Surrogate-model predictions

## WN(0001)/cubic GeTe(111) interface
ML-predicted r²SCAN+rVV10 results
remark: this method failed a lab check: work of separation
work of separation W_sep: 1.85 J/m^2

## P-62m Pt2Ge(10-11) on Fm-3m Ag(111)
ML-predicted r²SCAN+rVV10 results
work of separation W_sep: 2.34 J/m^2

## I4/mmm HfH2(101) on Pnnm Pd2B(010)
ML-predicted r²SCAN+rVV10 results
work of separation W_sep: 2.23 J/m^2

## K2Se(111)/AlPO4(0001) interface
ML-predicted r²SCAN+rVV10 results
work of separation W_sep: 1.43 J/m^2

## Pt(001) on ZrN(001) (rock salt structure)
ML-predicted r²SCAN+rVV10 results
remark: this method has passed no lab check, and failed one on pairs that react
work of separation W_sep: 3.96 J/m^2

## P42/mnm TaO2(100) on I4/mmm HfH2(101)
ML-predicted r²SCAN+rVV10 results
work of separation W_sep: 1.6 J/m^2

## SrAl4O7(100)/MgB4(001) interface
ML-predicted r²SCAN+rVV10 results
work of separation W_sep: 1.21 J/m^2

## YbSi2(11-20)/hexagonal Co(10-10) interface
ML-predicted r²SCAN+rVV10 results
work of separation W_sep: 3.1 J/m^2

## SnF3(110)/KTbS2(10-14) interface
ML-predicted r²SCAN+rVV10 results
work of separation W_sep: 0.49 J/m^2

## Bi4O7(010)/CdF2(111) interface
ML-predicted r²SCAN+rVV10 results
work of separation W_sep: 0.52 J/m^2

## Cu3Ge(001)/Sm(0001) interface
ML-predicted r²SCAN+rVV10 results
work of separation W_sep: 2.68 J/m^2

## Ta2O5(100)/BeO(0001)A interface
ML-predicted r²SCAN+rVV10 results
work of separation W_sep: 1.71 J/m^2

## Ir(001) on HfGeO4(112) (scheelite structure)
ML-predicted r²SCAN+rVV10 results
remark: this method failed a lab check: a work of adhesion's change between two substrates
work of separation W_sep: 2.13 J/m^2

## Mg(0001)/TiSi2(010) [Fddd] interface
ML-predicted r²SCAN+rVV10 results
work of separation W_sep: 1.69 J/m^2

## Pbcn W2C(010) on P213 RhSi(110)
ML-predicted r²SCAN+rVV10 results
work of separation W_sep: 3.87 J/m^2

## LaCu2(10-11)/Zr3Ge(100) interface
ML-predicted r²SCAN+rVV10 results
work of separation W_sep: 2.52 J/m^2

## V3B2(110)/KDyS2(10-14) interface
ML-predicted r²SCAN+rVV10 results
remark: this method failed a lab check: work of separation
work of separation W_sep: 1.98 J/m^2

## Fm-3m MgO(100) on Fm-3m TbN(100)
ML-predicted r²SCAN+rVV10 results
work of separation W_sep: 0.59 J/m^2

## I-42m Zr3GeO8(001) on Fm-3m YN(100)
ML-predicted r²SCAN+rVV10 results
work of separation W_sep: 1.6 J/m^2

## Nb5Se4(100)/CuInS2(101) interface
ML-predicted r²SCAN+rVV10 results
remark: this method failed a lab check: work of separation
work of separation W_sep: 0.64 J/m^2

## Fe3Al(110)/BaO(100) interface
ML-predicted r²SCAN+rVV10 results
remark: this method failed a lab check: work of separation
work of separation W_sep: 1.32 J/m^2

## P21/c Pt5Se4(001) on F-43m GaN(100)
ML-predicted r²SCAN+rVV10 results
remark: this method failed a lab check: work of separation
work of separation W_sep: 1.96 J/m^2

## fcc Co(110)/LaPb3(110) interface
ML-predicted r²SCAN+rVV10 results
work of separation W_sep: 2.57 J/m^2

## ZrN(100)/Mo(110) interface
ML-predicted r²SCAN+rVV10 results
work of separation W_sep: 3.36 J/m^2

## Mo3Si(110)/PbTi3O7(100) interface
ML-predicted r²SCAN+rVV10 results
remark: this method failed a lab check: work of separation
work of separation W_sep: 1.88 J/m^2

## Sn(100)/SiC(110) [F-43m] interface
ML-predicted r²SCAN+rVV10 results
remark: this method failed a lab check: work of separation
work of separation W_sep: 1.76 J/m^2

## P42/n Zr3Ge(100) on Pnma CaZrO3(010)
ML-predicted r²SCAN+rVV10 results
remark: this method failed a lab check: work of separation
work of separation W_sep: 2.36 J/m^2

## AlAs(110)/CaF2(110) interface
ML-predicted r²SCAN+rVV10 results
work of separation W_sep: 1.17 J/m^2

## Ni(110)/CuGaSe2(110) interface
ML-predicted r²SCAN+rVV10 results
remark: this method failed a lab check: work of separation
work of separation W_sep: 2.13 J/m^2

## Nb5Si3(110)/tetragonal MoO2(100) interface
ML-predicted r²SCAN+rVV10 results
work of separation W_sep: 2.71 J/m^2

## Cu(100)/Ba2MgWO6(100) interface
ML-predicted r²SCAN+rVV10 results
remark: this method failed a lab check: work of separation
work of separation W_sep: 1.23 J/m^2

## Fm-3m Co(100) on P63/mmc SrCuAs(0001)
ML-predicted r²SCAN+rVV10 results
remark: this method failed a lab check: work of separation
work of separation W_sep: 0.86 J/m^2